Estimated by a model fitted to DFT

- cubic LuS(100) deposited on rhombohedral Sr₂NI(112̄0): ML-predicted r2SCAN+rVV10 (remark: this method failed a lab check: work of separation) work of separation per unit area 0.57 J/m2
- V(110)–N-terminated ε-Fe2N-structured Ta₂N(0001) interface: ML-predicted r2SCAN+rVV10 (remark: this method has passed no lab check, and failed one on pairs that react) interface separation energy 5.54 J/m2
- cubic NiAl(110) deposited on hexagonal Co(101̄1): ML-predicted r2SCAN+rVV10 work of separation per unit area 3.74 J/m2
- tetragonal Ti₄O₅(100) deposited on bcc W(100): ML-predicted r2SCAN+rVV10 work of separation per unit area 3.9 J/m2